A fitted model's guesses for known or invented materials (not calculations).

| Formula | Space group | Theory | Remark | Result |
|---|---|---|---|---|
| (110) C12H17PS surface | P1 | ML-r2SCAN+rVV10 | - | surface energy 0.09 J/m2 |
| (001) Tl2Ag2ZrS4 surface | C2/m | ML-r2SCAN+rVV10 | - | ionization potential 4.13 eV |
| (0001) InSiS surface | R-3m | ML-r2SCAN+rVV10 | - | ionization potential 5.94 eV |
| (01-18) CaPdCuGa surface | R3m | ML-r2SCAN | - | surface energy 1.02 J/m2 |
| film of cubic NbN(100) on AlGaAs2(100) [zincblende (110)] | - | ML-r2SCAN+rVV10 with HSE06 band edges | this method failed a lab check | electron barrier 1.16 eV |
| melt-quenched amorphous P0.46Nb0.28Ta0.22Pb0.04O2.44 | - | ML-r2SCAN | a learned potential made the glass | static dielectric constant 12.8 |
| melt-quenched amorphous As65Se35 | - | ML-r2SCAN+rVV10 | a learned potential made the glass | formation energy 0.04 eV/atom |
| β-AlGaO3–β-(Al0.75In0.25)2O3 heterointerface on β-Al0.25Ga1.75O3(010) | - | an ML model of a dielectric-dependent hybrid with spin–orbit coupling | this method failed a lab check | hole barrier from the first layer into the second 0.24 eV |